Calculated results with some random noise added

[approximate HSE06] α-quartz SiO2, N at a site normally held by O next to the Ge-on-Si substitution: binding energy associated with Ge_Si(0) + N_O(0) → Ge_Si–N_O(0) = 0.15 eV
[approximate HSE06] crystalline InGaZnO4, with Ga and Zn ordered in rows, Hf_In-W_In complex: binding energy in the neutral charge state = -0.32 eV
[approximate HSE06] 4H-SiC, B on the C site paired with Sc at a Si site (remark: B_C–Sc_Si can rearrange into a lower defect): energy released by the reaction B_C(0) + Sc_Si(-1) → B_C–Sc_Si(-1) = 0.83 eV
[approximate HSE06] diamond-cubic Ge in Fd-3m, Ge vacancy beside a V_Ge vacancy: defect-pair binding energy for v_Ge(-1) + v_Ge(-1) → v_Ge–v_Ge(-2) = 1.26 eV
[approximate HSE06] beta-Si3N4 in P63/m, nearest-neighbor pair of phosphorus substituting for silicon and substitutional hafnium on the silicon sublattice: Fermi-level-dependent binding energy at mid-gap = 0.07 eV
[approximate HSE06] beta-Ga2O3 in C2/m, zinc at a gallium site beside iron replacing a gallium atom: binding energy with the Fermi level at mid-gap = -0.06 eV
[approximate HSE06] wurtzite AlN in P63mc, Mg on Al's site next to Zn on Al's site: fixed-charge binding energy for Mg_Al(-1) + Zn_Al(0) → Mg_Al–Zn_Al(-1) = 0.17 eV
[approximate HSE06] 2H-MoS2 in P63/mmc, nearest-neighbor pair of a Re_Mo substitution and substitutional C on the S sublattice (remark: the donor level of Re_Mo is probably too deep): binding energy with the Fermi level at mid-gap = 0.4 eV
[approximate HSE06] monoclinic ZrO2, Mg on Zr's site next to Y on Zr's site (remark: the host may rearrange around Mg_Zr(+1)): binding energy for Mg_Zr(+1) + Y_Zr(-1) → Mg_Zr–Y_Zr(0) = 0.86 eV
[approximate HSE06] monoclinic HfO2, nearest-neighbour configuration of one Li atom in an interstitial position and an empty Hf lattice site (remark: the host may rearrange around v_Hf(-2)): energy released by the reaction v_Hf(-2) + Li_i(+1) → v_Hf–Li_i(-1) = 3.02 eV
[approximate HSE06] HfZrO4 in Pc, nearest-neighbor pair of interstitial H and Sc substituting for Hf, an ordered alloy: binding energy of the pair in charge state 0 = 0.35 eV
[approximate HSE06] zinc-blende CdTe, Cd monovacancy immediately neighbouring substitutional I on the Te site: binding energy (Fermi level at the valence band's top) = 0.31 eV
[approximate HSE06] α-Al2O3, C substituting for O paired with Zr at an Al site: pair binding energy at total charge +2 = 0.4 eV
[approximate HSE06] bixbyite In2O3 in Ia-3, nearest-neighbor pair of Zr on the In site and Ge in place of one In atom: binding energy (positive if they attract) (Fermi level at the host's own trapped hole's level) = -0.62 eV
[approximate HSE06] hexagonal La2O3, H atom at an interstitial site beside a La vacancy (remark: the host may rearrange around v_La–H_i(0); the host may rearrange around v_La(-1)): binding energy of the 0 complex = 1.07 eV
[approximate HSE06] rutile GeO2, Ge vacancy beside F on the O site (remark: F_O–v_Ge(+1) can rearrange into a lower defect; the host may rearrange around F_O–v_Ge(+1); F_O–v_Ge can rearrange into a lower defect; v_Ge(0) can rearrange into a lower defect; the host may rearrange around v_Ge(0); v_Ge can rearrange into a lower defect): energy released by the reaction F_O(+1) + v_Ge(0) → F_O–v_Ge(+1) = 1.37 eV